Machine-learning estimates, not calculations

I4/mmm TiAl3(001) on Pmmn Cu3Al(001) / ML-predicted r2SCAN+rVV10 / work of separation 3.13 J/m²
niobium nitride (100) (Fm3̄m) grown on nickel bromide (0001) (R3̄m) / ML-predicted r2SCAN+rVV10 (remark: this method failed a lab check: work of separation) / work of separation 0.53 J/m²
chromium aluminum carbide (0001) (P6₃/mmc) grown on niobium pentoxide (100) (C2/c) / ML-predicted r2SCAN+rVV10 (remark: this method failed a lab check: work of separation) / work of separation 2.64 J/m²
Pt₃Ge (101) (I4/mcm) grown on Mg₂PN₃ (100) (Cmc2₁) / ML-predicted r2SCAN+rVV10 (remark: this method failed a lab check: work of separation) / work of separation 1.68 J/m²
Nb₃Au (100) (Pm3̄n) grown on vanadium (100) (Im3̄m) / ML-predicted r2SCAN+rVV10 / work of separation 4.46 J/m²
rubidium hydride (100) (Fm3̄m) grown on boron nitride (0001) (P6₃/mmc) / ML-predicted r2SCAN+rVV10 / work of separation 0.26 J/m²
LaRu₂ (111) (Fd3̄m) grown on molybdenum disilicide (110) (I4/mmm) / ML-predicted r2SCAN+rVV10 / work of separation 3.04 J/m²
sodium arsenide (0001) (P6₃/mmc) grown on cadmium sulfide (0001)A (P6₃mc) / ML-predicted r2SCAN+rVV10 / work of separation 0.92 J/m²
discandium carbide (011̄1) (P3̄m1) grown on KErTe₂ (101̄4) (R3̄m) / ML-predicted r2SCAN+rVV10 (remark: this method failed a lab check: work of separation) / work of separation 1.05 J/m²
ruthenium (0001) (P6₃/mmc) grown on YPt₃ (111) (Pm3̄m) / ML-predicted r2SCAN+rVV10 / work of separation 4.05 J/m²
tantalum nitride (100) (Fm3̄m) grown on La₂BiO₂ (101) (I4/mmm) / ML-predicted r2SCAN+rVV10 / work of separation 1.29 J/m²
tungsten (110) (Im3̄m) grown on RbYS₂ (101̄4) (R3̄m) / ML-predicted r2SCAN+rVV10 (remark: this method failed a lab check: work of separation) / work of separation 1.15 J/m²